Approximate values from a learned model for possibly hypothetical materials (not calculations):

With ML-r2SCAN+D3, we obtain for a-Ga–Si–As–S (5 at.% Ga, 8 at.% Si, 64 at.% As and 23 at.% S) (remark: a learned potential made the glass) a formation energy of -0.10 eV/atom.
With ML-r2SCAN with HSE06's shift, we obtain for amorphous La56Si23Zr21 oxide (remark: a learned potential made the glass; this method failed a lab check) an estimated Tauc gap of 5.49 eV.
With ML-r2SCAN+rVV10 with HSE06 band edges, we obtain for PdSe2 monolayer on a RuAl(110) electrode (remark: this method failed a lab check) an electron barrier of 1.00 eV.
With ML-hybrid DFT (HSE06), we obtain for Li4TaH9 (R3) an estimated band gap of 4.59 eV.
With ML-DFT (r2SCAN), we obtain for rhombohedral Cs3MgCO3F3 (R-3m) a static dielectric constant of 7.4.
With ML-r2SCAN+rVV10 with HSE06 band edges, we obtain for a Cu(001)/fluorite-type CeO2(111) stack an electron barrier of 0.80 eV.
With ML-HSE06 with spin-orbit coupling where it matters, over all directions, we obtain for BaCu2HfS4 (I222) an electron effective mass of 0.75 m_e.
Calculations on a (211)-oriented cubic W-Al compound WAl surface (Fd-3m) with ML-DFT (r2SCAN) yield a work function of 4.43 eV.
Calculations on a-Ge–Si (41 at.% Ge and 59 at.% Si) with ML-r2SCAN+D3 (remark: a learned potential made the glass) yield an estimated gap without tail states of 1.65 eV.
Calculations on CaAc2PtO6 (P21/c) with ML-DFT (r2SCAN) yield a mean lattice thermal conductivity with one isotope of each element at 300 K by the Boltzmann equation in r2SCAN of 3.04 W/(m K).
Calculations on trigonal CaYMgAl4Au5 (P-3) with ML-DFT (r2SCAN) yield a bulk modulus of 91 GPa.
Calculations on a dilute solid solution of bismuth in fcc gold with ML-DFT (r2SCAN) yield a heat of solution from its element of 0.75 eV.
With ML-DFT (r2SCAN), we obtain for tetragonal Sr2SnO2S2 (I-4m2) (remark: without LO-TO splitting) a highest zone-center phonon of 554 cm-1.
With ML-DFT (r2SCAN), we obtain for the (1-20) surface of MgAl2Si10O24 (P1) (from the bulk band edges) an ionization potential of 8.06 eV.
With ML-r2SCAN+rVV10, we obtain for Li18GaGe3Te4Se (C222) an electron effective mass of 0.40 m_e.
With ML-DFT (r2SCAN), we obtain for Ba2Al3Fe2Ni5 (Pm) a plasma frequency of 2.38 eV.
With ML-r2SCAN and r2SCAN+rVV10, we obtain for rhombohedral thallium yttrium selenide TlYSe2 (R-3m) a static dielectric constant of 20.5.
With ML-r2SCAN+U+rVV10, we obtain for trigonal zinc manganese fluoride Zn2MnF6 (P-3m1) a formation energy of -2.69 eV/atom.
With ML-r2SCAN+rVV10, we obtain for a two-layer Zn2Al2Te5 slab (remark: this method failed a lab check) a work of separation of 0.265 J/m².
With ML-r2SCAN+rVV10, we obtain for rhombohedral Rb2NaSi2AgBr10 (R-3m) an electron effective mass of 0.48 m_e.
With ML-DFT (r2SCAN), we obtain for cubic nickel titanium oxide Ni2Ti3O8 (Pm-3m) a formation energy of -2.55 eV/atom.
Calculations on SnSe2 monolayer on a Rh(111) electrode with ML-r2SCAN+rVV10 with HSE06 band edges (remark: this method failed a lab check) yield an electron barrier of 0.12 eV.
Calculations on MgIr2 (Cmmm) with ML-DFT (r2SCAN) yield a shear modulus of 95 GPa.
Calculations on amorphous Sb28In4Te68 with ML-DFT (r2SCAN) (remark: a learned potential made the glass) yield a static dielectric constant of 41.8.